Estimated by a model fitted to DFT

| formula | functional | remark | ideal work of separation (W_sep) [J/m^2] |
|---|---|---|---|
| fluorite-type PtIn2(110)/tetragonal ZnSiAs2(110) interface | surrogate r2SCAN+rVV10 | this method failed a lab check: work of separation | 1.2 |
| trigonal La2O2Se(0001)/tetragonal LaOF(101) interface | surrogate r2SCAN+rVV10 | - | 1.7 |